# Output of a DFT surrogate for materials that may not exist

[ML-r2SCAN+rVV10 with HSE06 band edges] Ag2SiTe3 [Cc], antisite Si on the Te sublattice (Si_{Te}), under the most favorable growth conditions for the defect (remark: further charges may be stable): midgap formation energy = 1.38 eV
[ML-r2SCAN with HSE06 band edges] Ba2InNbO6 [Fm-3m], W on O's site, in the growth that favours it most (remark: further charges may be stable): midgap formation energy = 4.30 eV
[ML-r2SCAN with HSE06 band edges] TiSnS4 [I41md], S vacancy (V_{S}), under the most favorable growth conditions for the defect (remark: further charges may be stable): midgap formation energy = 0.14 eV
[ML-r2SCAN with HSE06 band edges] BaSr3Li4P12O36 [P212121], antisite Ba on the Li sublattice (Ba_{Li}), under the most favorable growth conditions for the defect (remark: further charges may be stable): midgap formation energy = 1.62 eV
[ML-r2SCAN+rVV10 with HSE06 band edges] CdSe [P63mc], Cd vacancy (V_{Cd}), under the most favorable growth conditions for the defect (remark: further charges may be stable): midgap formation energy = 1.73 eV
[ML-r2SCAN with HSE06 band edges] MgO [Fm-3m], Al on Mg's site, in the growth that favours it most (remark: further charges may be stable): midgap formation energy = -0.67 eV
[an ML model of the study of a defect (r2SCAN, against HSE06's band edges, with one trapped carrier's self-interaction removed)] LuPaO4 [C2/c], Ge on Pa's site (remark: further charges may be stable): defect formation energy at mid-gap under the most favorable growth conditions = 1.68 eV
[ML-r2SCAN with HSE06 band edges] SrYF5 [C2/c], substitutional La impurity at the Sr site (La_{Sr}), under the most favorable growth conditions for the defect (remark: further charges may be stable): midgap formation energy = -2.48 eV
[ML-r2SCAN+rVV10 with HSE06 band edges] Cs2S3 [Cmc21], substitutional O impurity at the S site (O_{S}), under the most favorable growth conditions for the defect (remark: further charges may be stable): midgap formation energy = 1.01 eV
[an ML model of the study of a defect (r2SCAN+rVV10, against HSE06's band edges)] Si2Se [Cmcm], interstitial H (remark: further charges may be stable): defect formation energy at mid-gap under the most favorable growth conditions = 1.66 eV
[ML-r2SCAN+rVV10 with HSE06 band edges] K2DyInS4 [Pmn21], substitutional P impurity at the S site (P_{S}), under the most favorable growth conditions for the defect (remark: further charges may be stable): midgap formation energy = 1.62 eV
[an ML model of the study of a defect (r2SCAN, against HSE06's band edges)] Be2FeGe2N5 [C2221], substitutional Sb impurity at the Ge site (Sb_{Ge}) (remark: further charges may be stable): defect formation energy at mid-gap under the most favorable growth conditions = 2.29 eV